{"compound": "Ca-Zr-Al compound CaZrAl2", "space_group": "Pmma", "method": "ML-r2SCAN", "ρ·λ [×10⁻¹⁶ Ω m²]": 23.3}
{"compound": "ordered BaRh2Sb1.5P0.5", "space_group": "P-4m2", "method": "ML-r2SCAN", "ρ·λ [×10⁻¹⁶ Ω m²]": 17.8}
{"compound": "Sr-Pt-Ti-Mg compound Sr2Pt4TiMg3", "space_group": "P-4m2", "method": "ML-r2SCAN", "ρ·λ [×10⁻¹⁶ Ω m²]": 24.0}
{"compound": "Ir3 Pt2 Rh3 Sb6 Sr2", "space_group": "P21/m", "method": "ML-r2SCAN", "ρ·λ [×10⁻¹⁶ Ω m²]": 22.9}
{"compound": "SrAu3P", "space_group": "Cmcm", "method": "ML-r2SCAN", "ρ·λ [×10⁻¹⁶ Ω m²]": 22.3}
{"compound": "YMgHf5Sb2", "space_group": "P4/mmm", "method": "ML-r2SCAN", "ρ·λ [×10⁻¹⁶ Ω m²]": 20.1}
{"compound": "Zr-Ru-Al compound Zr4Ru5Al", "space_group": "P4/mmm", "method": "ML-r2SCAN", "ρ·λ [×10⁻¹⁶ Ω m²]": 20.9}
{"compound": "Y2Ta2TiFe2Pd11", "space_group": "Cmmm", "method": "ML-r2SCAN", "ρ·λ [×10⁻¹⁶ Ω m²]": 22.7}